According to ML-r²SCAN+U+rVV10, monoclinic GdInBr₆ [No. 5] has an energy of the next same-spin conduction band above the lowest conduction band of 0.39 eV.
At the ML-r²SCAN+U level, cubic NiSnF₆ [No. 225] shows an energy of the next same-spin conduction band above the lowest conduction band of 1.20 eV.
According to ML-r²SCAN+U, cubic Ba₅Mg₂MnFe₁₀Se₁₈ [No. 215] has an energy of the next same-spin conduction band above the lowest conduction band of 0.02 eV.
According to ML-r²SCAN+U, orthorhombic MnGeO₄ [No. 26] has an energy of the next same-spin conduction band above the lowest conduction band of 0.15 eV.
According to ML-DFT-r2SCAN, tetragonal LaPuCu₂O₂S₂ [No. 99] has an energy of the next same-spin conduction band above the lowest conduction band of 0.06 eV.
According to ML-r²SCAN+U, cubic Fr₂CsFeF₆ [No. 225] has an energy of the next same-spin conduction band above the lowest conduction band of 0.00 eV.
According to ML-r²SCAN+rVV10, trigonal SrCu₂Te₂ [No. 164] has an energy of the next same-spin conduction band above the lowest conduction band of 0.20 eV.
According to ML-r²SCAN+U, rhombohedral InRuF₆ [No. 148] has an energy of the next same-spin conduction band above the lowest conduction band of 1.42 eV.
According to ML-r²SCAN+U, trigonal AgMgRuF₆ [No. 163] has an energy of the next same-spin conduction band above the lowest conduction band of 0.01 eV.
According to ML-DFT-r2SCAN, triclinic FrNp(PO₄)₂ [No. 1] has an energy of the next same-spin conduction band above the lowest conduction band of 0.08 eV.
According to ML-r²SCAN+rVV10, KYMnTe3 [Cmcm] has an energy of the next same-spin conduction band above the lowest conduction band of 0.03 eV.
At the ML-r²SCAN+U+rVV10 level, K2MnCdCl6 [P-1] shows an energy of the next same-spin conduction band above the lowest conduction band of 0.77 eV.